Learned estimates of DFT results for real and hypothetical materials (not simulated directly).

formula  space group  method  remark  highest Γ-point phonon frequency [cm^-1]
F4Os  P2/c, No. 13  ML-r²SCAN+rVV10  without LO-TO splitting  708
Hf2ZrGeO8  I-42m  ML-hybrid DFT (HSE06)  without LO-TO splitting  773
Cs18GdZnRuO9  Imm2  ML-DFT (r2SCAN)  without LO-TO splitting  493
Br6CsPuSc  P312, No. 149  ML-r²SCAN+rVV10  without LO-TO splitting  235